# Machine-learning estimates for real and hypothetical materials (not first-principles results)

Crystal	Space group	System	Functional	Remark	Result
CuNd3Si2	P1	(010)-oriented surface	ML-r²SCAN	-	work function 2.71 eV
VY5Se3S4	Cm	-	ML-HSE06 with spin-orbit coupling	-	predicted band gap 0.31 eV
platinum disulphide (PtS2)	R-3m	F_S	ML-HSE06	further charges may be stable	transition level above valence band (0/-1) 1.71 eV
Nb3Ge/β-Ga2O3(100) Schottky junction	-	-	ML-r²SCAN with HSE06 band edges	this method failed a lab check	electron barrier 0.33 eV
Al7Na3O12	P-1	-	ML-r²SCAN	-	mean lattice thermal conductivity with one isotope of each element at 300 K by the Boltzmann equation in r2SCAN 4.3 W/(m K)
TaB10Si2	Cmcm	-	ML-r²SCAN	-	plasma frequency 2.87 eV
Ti4MgC2N3	P63/mmc	-	ML-r²SCAN	-	formation energy -1.39 eV/atom
melt-quenched amorphous 44.9Bi2O3·55.1SiO2	-	-	ML-r²SCAN+rVV10	a learned potential made the glass	density 6.67 g/cm³
MgCu2GeTe4	I-42m	-	ML-HSE06	-	formation energy -0.39 eV/atom
Sb2S3(100) on top of CuInSe2(101)	-	-	ML-r²SCAN+rVV10 with HSE06 band edges	-	valence offset (film less substrate) -0.77 eV
InK3SiSb2Se9	Pnma	(111)-oriented surface	ML-r²SCAN+rVV10	-	surface energy 0.32 J/m2
NiAgIO6	P21/c	-	ML-HSE06	-	electronic permittivity 5.90